Estimated by a model fitted to DFT

{"compound": "ThOTe(001)/SrO(100)", "method": "surrogate r²SCAN+rVV10", "interfacial work of separation [J m⁻²]": 0.3}
{"compound": "Pnma SrIn2O4(001) on R-3m AgInO2(01-12)", "method": "surrogate r²SCAN+rVV10", "interfacial work of separation [J m⁻²]": 1.3}
{"compound": "W5Si3(100)/β-W(100)", "method": "surrogate r²SCAN+rVV10", "interfacial work of separation [J m⁻²]": 4.8}
{"compound": "IrGe4(0001)/ZnO(10-10)", "method": "surrogate r²SCAN+rVV10", "remark": "this method failed a lab check: work of separation", "interfacial work of separation [J m⁻²]": 1.6}
{"compound": "Rb2ZnCl4(010)/KBr(110)", "method": "surrogate r²SCAN+rVV10", "interfacial work of separation [J m⁻²]": 0.3}
{"compound": "I41md TaP(001) on R-3m MgAl2Se4(0001)", "method": "surrogate r²SCAN+rVV10", "remark": "this method failed a lab check: work of separation", "interfacial work of separation [J m⁻²]": 1.6}
{"compound": "Pm-3m RuAl(110) on F-43m BAs(110)", "method": "surrogate r²SCAN+rVV10", "remark": "this method failed a lab check: work of separation", "interfacial work of separation [J m⁻²]": 2.9}
{"compound": "Mo5Si3(100)/Ta3Al2C(100)", "method": "surrogate r²SCAN+rVV10", "interfacial work of separation [J m⁻²]": 4.4}
{"compound": "β-W(111)/Ac(111)", "method": "surrogate r²SCAN+rVV10", "interfacial work of separation [J m⁻²]": 3.4}
{"compound": "P6/mmm MgB2(10-11) on P63mc BeO(11-20)", "method": "surrogate r²SCAN+rVV10", "remark": "this method failed a lab check: work of separation", "interfacial work of separation [J m⁻²]": 0.6}
{"compound": "Fm-3m LiCl(100) on P3121 Te(10-10)", "method": "surrogate r²SCAN+rVV10", "interfacial work of separation [J m⁻²]": 0.2}
{"compound": "TiH2(101)/W5Si3(101)", "method": "surrogate r²SCAN+rVV10", "interfacial work of separation [J m⁻²]": 3}
{"compound": "TaO2(100)/BeSe(110)", "method": "surrogate r²SCAN+rVV10", "remark": "this method failed a lab check: work of separation", "interfacial work of separation [J m⁻²]": 1.5}
{"compound": "hexagonal NbN(10-10)/Pt3Ge(211)", "method": "surrogate r²SCAN+rVV10", "interfacial work of separation [J m⁻²]": 2.1}
{"compound": "Fd-3m TiW(110) [bcc (110)] on I-42d AgGaTe2(101)", "method": "surrogate r²SCAN+rVV10", "remark": "this method failed a lab check: work of separation", "interfacial work of separation [J m⁻²]": 2.3}
{"compound": "R-3m Bi(0001) on P6/mmm TiB2(0001)", "method": "surrogate r²SCAN+rVV10", "interfacial work of separation [J m⁻²]": 2.2}